{"compound": "Sc5ZrNi6", "space_group": "Cmmm", "method": "ML-DFT-r2SCAN", "ratio of bulk modulus to shear modulus": 2.51}
{"compound": "tetragonal CaNiPtZn", "space_group": "I-4m2, No. 119", "method": "ML-DFT-r2SCAN", "ratio of bulk modulus to shear modulus": 2.72}
{"compound": "hexagonal BaPtBi", "space_group": "P6_3/mmc, No. 194", "method": "ML-r²SCAN+rVV10", "ratio of bulk modulus to shear modulus": 2.96}
{"compound": "YCo2CAs", "space_group": "P2", "method": "ML-DFT-r2SCAN", "ratio of bulk modulus to shear modulus": 2.06}
{"compound": "tetragonal Ti3NbMn2", "space_group": "P4/mmm, No. 123", "method": "ML-DFT-r2SCAN", "ratio of bulk modulus to shear modulus": 2.72}
{"compound": "tetragonal ordered Ti0.5Zr0.5Au2", "space_group": "P4/mmm, No. 123", "method": "ML-DFT-r2SCAN", "ratio of bulk modulus to shear modulus": 3.60}
{"compound": "rhombohedral InSn4Ge12Pt3", "space_group": "R3, No. 146", "method": "ML-DFT-r2SCAN", "ratio of bulk modulus to shear modulus": 2.55}
{"compound": "monoclinic Cs4MgBSb2Cl15", "space_group": "C2/m, No. 12", "method": "ML-r²SCAN+rVV10", "ratio of bulk modulus to shear modulus": 2.14}
{"compound": "orthorhombic HfCoSi", "space_group": "Pnma, No. 62", "method": "ML-DFT-r2SCAN", "ratio of bulk modulus to shear modulus": 1.62}
{"compound": "LaCuPtSn", "space_group": "P63mc", "method": "ML-DFT-r2SCAN", "ratio of bulk modulus to shear modulus": 3.13}
{"compound": "orthorhombic YRhSbAu", "space_group": "Pmmm, No. 47", "method": "ML-DFT-r2SCAN", "ratio of bulk modulus to shear modulus": 4.12}
{"compound": "monoclinic TiMn5C4", "space_group": "C2/m, No. 12", "method": "ML-DFT-r2SCAN", "ratio of bulk modulus to shear modulus": 1.78}
{"compound": "MgZnTe2", "space_group": "R3m", "method": "ML-DFT-r2SCAN", "ratio of bulk modulus to shear modulus": 2.45}
{"compound": "monoclinic Sc8Se9", "space_group": "C2/m, No. 12", "method": "ML-r²SCAN+rVV10", "ratio of bulk modulus to shear modulus": 1.63}
{"compound": "Pb4Tc3ZrO12", "space_group": "R-3m", "method": "ML-r²SCAN+U", "ratio of bulk modulus to shear modulus": 2.52}
{"compound": "hexagonal La(CO3)Cl", "space_group": "P-62m, No. 189", "method": "ML-DFT-r2SCAN", "ratio of bulk modulus to shear modulus": 2.28}
{"compound": "trigonal Ca3SrPt2O9", "space_group": "P-3m1, No. 164", "method": "ML-DFT-r2SCAN", "ratio of bulk modulus to shear modulus": 2.58}
{"compound": "GeCoTeO6", "space_group": "P312", "method": "ML-r²SCAN+U", "ratio of bulk modulus to shear modulus": 2.02}
{"compound": "monoclinic C10H14Ru2I2O4Se2", "space_group": "P2_1/c, No. 14", "method": "ML-r²SCAN+rVV10", "ratio of bulk modulus to shear modulus": 2.02}
{"compound": "tetragonal BaCa4Sn3", "space_group": "I4mm, No. 107", "method": "ML-DFT-r2SCAN", "ratio of bulk modulus to shear modulus": 1.53}
{"compound": "orthorhombic Ca3Hf3Si4", "space_group": "Amm2, No. 38", "method": "ML-DFT-r2SCAN", "ratio of bulk modulus to shear modulus": 1.35}
{"compound": "Ra2SrIn2As4", "space_group": "C2/m", "method": "ML-r²SCAN+rVV10", "ratio of bulk modulus to shear modulus": 1.75}
{"compound": "tetragonal Sr2Cu3AuZn4", "space_group": "P-4m2, No. 115", "method": "ML-DFT-r2SCAN", "ratio of bulk modulus to shear modulus": 3.91}
{"compound": "BaRh2Sn", "space_group": "Pmmn", "method": "ML-DFT-r2SCAN", "ratio of bulk modulus to shear modulus": 2.59}
{"compound": "tetragonal InZn7", "space_group": "I4/mmm, No. 139", "method": "ML-DFT-r2SCAN", "ratio of bulk modulus to shear modulus": 5.90}
{"compound": "orthorhombic Co5NiIr6", "space_group": "Immm, No. 71", "method": "ML-DFT-r2SCAN", "ratio of bulk modulus to shear modulus": 2.00}
{"compound": "orthorhombic Li3VBi2O7", "space_group": "Pnnm, No. 58", "method": "ML-DFT-r2SCAN", "ratio of bulk modulus to shear modulus": 1.51}
{"compound": "orthorhombic Sr6Mg3MnGa2Au6", "space_group": "Ibam, No. 72", "method": "ML-DFT-r2SCAN", "ratio of bulk modulus to shear modulus": 2.55}
{"compound": "monoclinic MgAlVO4", "space_group": "C2, No. 5", "method": "ML-r²SCAN+U", "ratio of bulk modulus to shear modulus": 2.27}
{"compound": "cubic TiNbZn4", "space_group": "F-43m, No. 216", "method": "ML-DFT-r2SCAN", "ratio of bulk modulus to shear modulus": 1.66}
{"compound": "CaLa3Co4Al8", "space_group": "Cmcm", "method": "ML-DFT-r2SCAN", "ratio of bulk modulus to shear modulus": 1.65}
{"compound": "tetragonal Ca6AgAl", "space_group": "I4/mmm, No. 139", "method": "ML-DFT-r2SCAN", "ratio of bulk modulus to shear modulus": 1.64}